# Learned estimates of DFT results (not simulated directly)

With ML-DFT-r2SCAN, we obtain for a (30-1) slab of KNaAs2V2O8 (P21/m, monoclinic) an ionization potential (IP) of 3.86 eV. Calculations on the monolayer ZrS3/In(001) interface with ML-r2SCAN+rVV10 yield a rigid work of separation of 0.38 J m-2. Calculations on Ir7Ga (Fm-3m, cubic) with ML-DFT-r2SCAN (remark: without LO-TO splitting) yield a highest phonon wavenumber at q = 0 (without LO–TO splitting) of 205 cm-1. Calculations on chromium tantalate (C2/m, monoclinic) with ML-r2SCAN+U yield an electron effective mass m* of 1.49 m0. Calculations on (Pr,Al)Ox-inserted amorphous SiO2/HfO2 (inserted cations: 75% Pr, 25% Al) with ML-DFT-r2SCAN (remark: a learned potential made the glass; this method failed a lab check; the HfO2 is largely crystalline) yield a ΔVth of -0.479 V. With ML-DFT-HSE06, we obtain for Mg4OF6 (P42/nmc, tetragonal) a predicted VBM–CBM gap of 7.34 eV. With ML-DFT-r2SCAN, we obtain for ZrRh3/InAlAs2(001) an areal energy density of the interface of 0.27 J m-2. Calculations on CuNbO3F (P1, triclinic) with ML-r2SCAN+rVV10 yield a bulk modulus B0 of 109 GPa. With ML-r2SCAN+rVV10, we obtain for K2Te(110)/LaRu2(111) (remark: this method failed a lab check) a work of separation W_sep of 0.93 J m-2. With ML-r2SCAN+rVV10, we obtain for amorphous S80Zr15P5 oxide (remark: a learned potential made the glass) a density (d) of 3.15 g/cm^3. With ML-r2SCAN+rVV10 with HSE06 band edges, we obtain for the ZrTe(10-10)/LaCuOS(101) interface (remark: this method failed a lab check) a Schottky barrier to the conduction band of 2.21 eV. Calculations on RuTh11N12 (R32, rhombohedral) with ML-DFT-r2SCAN yield a shear modulus μ of 84 GPa. Calculations on amorphous Te27Si9Ge7Se57 with ML-r2SCAN+rVV10 (remark: a learned potential made the glass) yield a modulus of elasticity of 14.6 GPa. With ML-HSE06 with spin-orbit coupling where it matters, over all directions, we obtain for RaCu2O4 (I41/a, tetragonal) an electron effective mass m* of 3.7 m0. Calculations on MnPt6In (Fm-3m, cubic) with ML-DFT-r2SCAN yield a predicted VBM–CBM gap of 0.00 eV. With ML-r2SCAN+rVV10, we obtain for Ba2Cu2Sb (P-3m1, trigonal) a bare plasma frequency ωpl of 2.63 eV.